F8Ge2OZn [Pbcm, No. 57]; ML-r2SCAN+rVV10; hole effective mass: 4 mₑ
CdF16V7 [Immm, No. 71]; ML-r2SCAN+U; hole effective mass: 22 mₑ
C6H6ClNO2 [P-1, No. 2]; ML-DFT-r2SCAN; hole effective mass: 7 mₑ
Na2InSbSe3 [Pc], carriers: holes; ML-HSE06 with spin-orbit coupling where it matters, averaged at 300 K, over all directions; ⟨m_h*⟩ (HSE06): 0.8 mₑ
Ca2GaTaO6 [P212121]; ML-DFT-r2SCAN; hole effective mass: 6 mₑ
ordered K1.5Li0.5BeH4 [P-3m1, No. 164]; ML-DFT-r2SCAN; hole effective mass: 2.1 mₑ
LiPtAtO6 [Cmcm]; ML-DFT-r2SCAN; hole effective mass: 2.5 mₑ
Ag3LiO2 [R3m, No. 160]; ML-r2SCAN+rVV10, averaged at 300 K; direction-averaged hole mass: 1.4 mₑ
Li2Ga2As2O7 [P-3m1]; ML-DFT-r2SCAN; hole effective mass: 6 mₑ
CdIrO6Te [P-31c, No. 163]; ML-r2SCAN+U; hole effective mass: 3.2 mₑ
AsBiCa2Cd [Cmc21, No. 36]; ML-r2SCAN+rVV10; hole effective mass: 0.29 mₑ
Cl6Cs2KSc [Fm-3m, No. 225]; ML-r2SCAN+rVV10; hole effective mass: 3.0 mₑ